Surrogate-model predictions

ML-predicted r²SCAN+rVV10 gives TiW (100) [bcc (100)]/LaSF (001) (remark: this method failed a lab check: work of separation) a work of separation of 1.72 J/m².
ML-predicted r²SCAN+rVV10 gives the Y (0001)/NiGe (111) interface (remark: this method has passed no lab check, and failed one on pairs that react) a work of separation of 3.14 J/m².
ML-predicted r²SCAN+rVV10 gives YMg (110)/CuTe (001) a work of separation of 1.71 J/m².
ML-predicted r²SCAN+rVV10 predicts that YPt₃ (110)/Na₂S₅ (110) (remark: this method failed a lab check: work of separation) has a work of separation of 1.71 J/m².
ML-predicted r²SCAN+rVV10 gives TiH₂ (101)/ThN (100) a work of separation of 1.56 J/m².
ML-predicted r²SCAN+rVV10 gives Pm-3m YZn(111) on Pm-3m RuAl(110) a work of separation of 3.41 J/m².
ML-predicted r²SCAN+rVV10 gives R-3m RbHoO2(0001) on P63mc CdS(10-10) a work of separation of 0.33 J/m².
ML-predicted r²SCAN+rVV10 gives NbGa₃ (001)/MnPd (101) a work of separation of 3.18 J/m².
ML-predicted r²SCAN+rVV10 gives the Rh (111)/Zr-terminated ZrB₂ (0001) interface (remark: this method has passed no lab check, and failed one on pairs that react) a work of separation of 5.75 J/m².
ML-predicted r²SCAN+rVV10 gives Au (111)/RuSe₂ (100) (remark: this method failed a lab check: work of separation) a work of separation of 1.18 J/m².
ML-predicted r²SCAN+rVV10 gives cubic TaN (100)/CuSe₂ (010) a work of separation of 1.55 J/m².
ML-predicted r²SCAN+rVV10 predicts that Pd₄Se (001)/NaNO₃ (10-11) (remark: this method failed a lab check: work of separation) has a work of separation of 0.66 J/m².
ML-predicted r²SCAN+rVV10 gives SrHfO₃ (001)/rhombohedral MoS₂ (0001) a work of separation of 0.38 J/m².
ML-predicted r²SCAN+rVV10 predicts that VRh₃ (100)/PdGa (100) has a work of separation of 3.54 J/m².
ML-predicted r²SCAN+rVV10 predicts that ZrB₂ (0001)/Ni₂In₃ (10-10) has a work of separation of 3.52 J/m².
ML-predicted r²SCAN+rVV10 predicts that GdScO₃ (100)/rhombohedral LaAlO₃ (11-20) has a work of separation of 3.48 J/m².
ML-predicted r²SCAN+rVV10 gives SrNbO₃ (010)/Sr₂TiO₄ (001) (remark: this method failed a lab check: work of separation) a work of separation of 3.02 J/m².
ML-predicted r²SCAN+rVV10 predicts that TaAs (001)/Ag₂SiS₃ (001) (remark: this method failed a lab check: work of separation) has a work of separation of 2.15 J/m².
ML-predicted r²SCAN+rVV10 gives rhombohedral MoS₂ (0001)/AlN (11-20) a work of separation of 0.42 J/m².
ML-predicted r²SCAN+rVV10 gives K(110) on ZrSi(111) (FeB structure) (remark: this method has passed no lab check, and failed one on pairs that react) a work of separation of 0.93 J/m².
ML-predicted r²SCAN+rVV10 predicts that ZrW₂ (100)/Li₂Se (111) (remark: this method failed a lab check: work of separation) has a work of separation of 1.5 J/m².
ML-predicted r²SCAN+rVV10 predicts that SrSi₆N₈ (100)/Ca₂Ge (100) has a work of separation of 1.98 J/m².
ML-predicted r²SCAN+rVV10 predicts that Ba₂ZrS₄ (001)/SiO₂ (100) [I-42d] has a work of separation of 1.7 J/m².
ML-predicted r²SCAN+rVV10 gives F-43m GaSb(100) on Fm-3m LiBr(100) a work of separation of 0.22 J/m².